Estimates, from a fitted model

# ML-estimated static dielectric constant; ML-estimated melting temperature T_m [kelvin]; ML-estimated shear modulus [GPa]
BeGaSiS₄(SH) (space group P2₁/c) 7.1 1031 22.6
Sr3Sc2CrO9 31.3 2034 73
La₀.₁B₅.₉O (space group R-3m) 7.1 2481 194
Sr₂ZnSe₀.₂₅Te₀.₇₅O₆ 15.1 1711 54
SrGdMg₃GaO₇ 12.7 2051 71
Ba₂HoNbO₆ (barium holmium niobium oxide) 39.4 2732 84
Ni₄Be₃Pb₃SeO₁₂ 13.8 1386 38.5
Sr₂Si(CO₄)₂ 7.8 1311 37.4
CeNbPb2O6 77 1713 42.3
Sr2LaNbO6 32.7 2433 57
SrHfSe₃ (strontium hafnium selenide) (space group Pnma) 33.1 1698 31.3
Cu₃MgO₄ (copper magnesium oxide) 11.6 1539 60
Ca3MgS4 10.6 2253 42.8
Nd₂MnCoO₆ (neodymium manganese cobalt oxide) 17.8 1872 68
PbTi0.43Hf0.57O3 316 1556 47.0
SiPbWO₆ 28.5 1390 41.6
Sr₃MnNb₂O₉ (strontium manganese niobium oxide) 40.5 1997 72
NaTeAgO4 9.3 966 25.6
YZnNO 17.2 1974 73
LaTbO₃ (lanthanum terbium oxide) 27.8 2519 67
Y₆Fe₃Mo₂Se₁₆ (yttrium iron molybdenum selenide) 20.4 1461 31.4
Y₂FeS₄ (yttrium iron sulfide) 11.9 1794 28.5
Al₀.₉₇In₀.₀₃N (aluminum indium nitride) (space group P6₃mc) 9.3 2585 125
Ca0.49Sr0.51MnO3 37.1 1862 100
Ba₂In₀.₀₈Sc₀.₉₂NbMo₀.₀₂O₆.₀₆ 42.1 2512 95
Bi₄Se₅Cl₂ 50 871 14.8
Ba₂CoTi₂O₇ (barium cobalt titanium oxide) 17.4 1841 45.9
Rb₄LaBr₇ (rubidium lanthanum bromide) 6.1 935 6.3
CaNdVO₅ (calcium neodymium vanadium oxide) (space group P3₁21) 16.5 1724 45.9
Ba₃Hf₄O₂₆Ta₆ 63 2209 77
GdYNb₂O₈ (gadolinium yttrium niobium oxide) 18.4 1954 60
Eu3Tc3MoO15F6 10.1 1065 27.3